A fitted model's guesses for real and hypothetical materials (not simulated directly):

compound	space group	functional	result
Co14GeLi	P4/mmm	ML-hybrid DFT (HSE06)	estimated E_gap 0.00 eV
MoB2S4	P-6m2	ML-r2SCAN+rVV10	electron effective mass 0.65 m_0